According to ML-r²SCAN+rVV10, the interface between Ag(001) and wolframite-type MgWO₄(010) (remark: this method failed a lab check) has a work of separation of 0.6 J/m². At the ML-r²SCAN+rVV10 level, the interface between Y(0001) and MnP-type PtSi(210) (remark: this method failed a lab check) shows a work of separation of 3.5 J/m². According to ML-r²SCAN+rVV10, the interface between AgMg(110) and M′-fergusonite-type YTaO₄(010) (remark: this method failed a lab check) has a work of separation of 0.7 J/m². At the ML-r²SCAN+rVV10 level, the interface between Sb(0001) and lithiophosphate-type Li₃PO₄(110) (remark: this method failed a lab check) shows a work of separation of 0.2 J/m². At the ML-r²SCAN+rVV10 level, the interface between Al(001) and rutile-type MgF₂(100) (remark: this method failed a lab check) shows a work of separation of 0.2 J/m². According to ML-r²SCAN+rVV10, the interface between Cu(111) and B-terminated aluminium diboride-type TaB₂(0001) (remark: this method failed a lab check) has a work of separation of 3.2 J/m². According to ML-r²SCAN+rVV10, Os(0001) on Mo-ended Mo3Si(001) (A15 structure) (remark: this method failed a lab check) has a work of separation of 4.6 J/m². At the ML-r²SCAN+rVV10 level, Ir(111) on Co-ended CoSi(111) (FeSi structure) (remark: this method failed a lab check) shows a work of separation of 4.1 J/m². According to ML-r²SCAN+rVV10, the interface between Zr(0001) and aluminium diboride-type ScB₂(10−11) (remark: this method failed a lab check) has a work of separation of 3.6 J/m². According to ML-r²SCAN+rVV10, the interface between CuAu(101) and tungsten carbide-type MoC(10−11) (remark: this method failed a lab check) has a work of separation of 2.9 J/m². At the ML-r²SCAN+rVV10 level, the interface between Pt(001) and WSi-terminated W5Si3-type W₅Si₃(110) (remark: this method failed a lab check) shows a work of separation of 5.5 J/m². At the ML-r²SCAN+rVV10 level, the interface between Ir(001) and anti-CdI2-type Ta₂C(01−11) (remark: this method failed a lab check) shows a work of separation of 5.4 J/m². At the ML-r²SCAN+rVV10 level, CuPd(110) on SiC(11−20) (4H structure) (remark: this method failed a lab check) shows a work of separation of 3.0 J/m². According to ML-r²SCAN+rVV10, the interface between Sn(100) and rock salt-type LiCl(001) (remark: this method failed a lab check) has a work of separation of 0.3 J/m². According to ML-r²SCAN+rVV10, Cu3Au(111) on TiO2(101) (anatase structure) (remark: this method failed a lab check) has a work of separation of 0.7 J/m². According to ML-r²SCAN+rVV10, Pd(001) on Co-ended CoSi(111) (FeSi structure) (remark: this method failed a lab check) has a work of separation of 4.0 J/m². According to ML-r²SCAN+rVV10, the interface between Os(0001) and rhombohedral trifluoride-type AlF₃(01−12) (remark: this method failed a lab check) has a work of separation of 0.5 J/m². At the ML-r²SCAN+rVV10 level, the interface between Cd(0001) and anti-rutile-type Ti₂N(110) (remark: this method failed a lab check) shows a work of separation of 2.4 J/m². At the ML-r²SCAN+rVV10 level, the interface between Al(111) and Sn-terminated 211 MAX-type Zr₂SnC(0001) (remark: this method failed a lab check) shows a work of separation of 1.8 J/m². According to ML-r²SCAN+rVV10, the interface between Ga(010) and rock salt-type CaO(110) (remark: this method failed a lab check) has a work of separation of 1.5 J/m². According to ML-r²SCAN+rVV10, Cu(111) on MgO(001) (rock salt structure) (remark: this method failed a lab check) has a work of separation of 0.8 J/m². According to ML-r²SCAN+rVV10, the interface between Mo(110) and BN(110) (zinc blende type) (remark: this method failed a lab check) has a work of separation of 2.8 J/m². At the ML-r²SCAN+rVV10 level, Re(0001) on TiAl-ended Ti3AlC(001) (antiperovskite structure) (remark: this method failed a lab check) shows a work of separation of 4.0 J/m². According to ML-r²SCAN+rVV10, Cu(111) on B-ended MoB2(0001) (rhombohedral MoB2 structure) (remark: this method failed a lab check) has a work of separation of 3.3 J/m².